These calculated values have been blurred a little, so none is exact.

We report the approximate HSE06 binding energy (positive if they attract) (between neutral defects) for As on N's site next to interstitial Ga in wurtzite GaN (P63mc) as 0.9 eV.
Note that the approximate HSE06 binding energy (positive if they attract) (between neutral defects) for the Mg–Cu complex (Mg_Al–Cuᵢ) in alpha-Al₂O₃ (R-3c) (remark: Mg_Al–Cu_i can rearrange into a lower defect) is 7.29 eV.
The predicted binding energy (positive if they attract) (between neutral defects) for the Al–Y complex (Al_Hf–Y_Hf) in HfO₂ (Pca2₁), using approximate HSE06, is about 0.95 eV.
Question: For the P–vacancy complex (P_Si–V_Si) in zinc-blende Si₀.₅Ge₀.₅ (ordered alloy phase) (remark: P_Si–v_Si can rearrange into a lower defect; P_Si(+1) can rearrange into a lower defect), what is the binding energy (positive if they attract) (between neutral defects) in approximate HSE06? Answer: about 0.81 eV.
Property: binding energy (positive if they attract) (between neutral defects); system: the Sc–Sc complex (Sc_Ga–Sc_Ga) in GaN; approximate HSE06 value: 0.0 eV.
For the binding energy (positive if they attract) (between neutral defects) of the Al–Y complex (Al_La–Y_La) in hexagonal La₂O₃ (P-3m1), approximate HSE06 yields 0.3 eV.
The entry for the Hf–N complex (Hf_Zr–N_O) in monoclinic O₂Zr (P2₁/c) records the approximate HSE06 binding energy (positive if they attract) (between neutral defects) as -0.2 eV.
The value we adopt for the approximate HSE06 binding energy (positive if they attract) (between neutral defects) of the Cl–In complex (Cl_O–In_Zn) in OZn is 0.1 eV.
This section concerns Ge on Si's site next to Mg on Si's site in alpha-quartz SiO2 (P3221) (remark: the host may rearrange around Mg_Si(0)), whose binding energy (positive if they attract) (between neutral defects) in approximate HSE06 is 0.1 eV.
We report the approximate HSE06 binding energy (positive if they attract) (between neutral defects) for the Hf–S complex (Hf_Si–S_O) in alpha-quartz O₂Si as about 0.3 eV.
Q: What is the approximate HSE06 binding energy (positive if they attract) (between neutral defects) for the F–H complex (F_O–Hᵢ) in β-Ga₂O₃? A: about 0.7 eV.
